{"formula": "Si0.1875Ge0.6875Sn0.125/AlAs0.4375P0.5Sb0.0625 heterojunction on a (001) Si substrate", "xc": "ML-HSE06 + spin-orbit coupling", "remark": "this method failed a lab check", "electron barrier from the first layer into the second [eV]": -0.20}